Estimated by a model fitted to DFT

formula; theory; remark; interfacial work of separation [J m-2]
CaCl2(100) [Pnnm]/MgO(100) [Fm-3m]; estimated r2SCAN+rVV10; -; 0.2
Fm-3m TiN(100) on P4/nmm NdSF(001); estimated r2SCAN+rVV10; this method failed a lab check: work of separation; 0.8
ZrSi2(010) [Cmcm]/MnAs(10-10) [P63/mmc]; estimated r2SCAN+rVV10; -; 2.1
CaO2(001) [I4/mmm]/SrMg2N2(0001) [P-3m1]; estimated r2SCAN+rVV10; -; 1.9
Ni3Si(100) [Pm-3m]/SrN2O6(100) [Pa-3]; estimated r2SCAN+rVV10; this method failed a lab check: work of separation; 0.8
HoHg(110) [Pm-3m]/NbSe2(0001) [P63/mmc]; estimated r2SCAN+rVV10; -; 2
Rh(111) [Fm-3m]/CrGeTe3(0001) [R-3]; estimated r2SCAN+rVV10; this method failed a lab check: work of separation; 1.5
Fm-3m Pd(110) on Im-3m Mo(100); estimated r2SCAN+rVV10; -; 5.2
LiTaO3(11-20) [R3c]/LaAlO3(11-20) [R-3c]; estimated r2SCAN+rVV10; -; 3.4
Pm-3m TiIr3(110) on Pm-3m CuAu3(110); estimated r2SCAN+rVV10; -; 4.4
CdSe(110) [F-43m]/LiI(110) [Fm-3m]; estimated r2SCAN+rVV10; -; 0.6
Zr(0001)/YF3(111) interface; estimated r2SCAN+rVV10; this method failed a lab check: a work of adhesion's change between two substrates; 1.3
PbS(100) [Fm-3m]/ZrOS(100) [P213]; estimated r2SCAN+rVV10; -; 1.1
TiB(101) [Pnma]/AlB2(0001) [P6/mmm]; estimated r2SCAN+rVV10; -; 5.4
BP(110) [F-43m]/YNiBi(110) [F-43m]; estimated r2SCAN+rVV10; -; 2
VH2(110) [Fm-3m]/AlF3(01-12) [R-3c]; estimated r2SCAN+rVV10; this method failed a lab check: work of separation; 0.9
Ta(110) [Im-3m]/CuInTe2(110) [I-42d]; estimated r2SCAN+rVV10; this method failed a lab check: work of separation; 2.3
Ir3Ge7(100) [Im-3m]/ZrSi(010) [Cmcm]; estimated r2SCAN+rVV10; -; 2.2
CoB(001) [Pnma]/Ti3SiC2(0001) [P63/mmc]; estimated r2SCAN+rVV10; -; 6
MoO2(101) [P42/mnm]/NbSb2(20-1) [C2/m]; estimated r2SCAN+rVV10; -; 1.2
Pd4S(100) [P-421c]/Pd7Se2(10-1) [P21/c]; estimated r2SCAN+rVV10; -; 2.9
Ta6S(100) [C2/c]/NdMg2(111) [Fd-3m]; estimated r2SCAN+rVV10; -; 2.6
TiAl3(001) [I4/mmm]/ZnGeAs2(110) [I-42d]; estimated r2SCAN+rVV10; this method failed a lab check: work of separation; 2.2
Fm-3m TiC(100) on Pnma BaBr2(100); estimated r2SCAN+rVV10; this method failed a lab check: work of separation; 0.3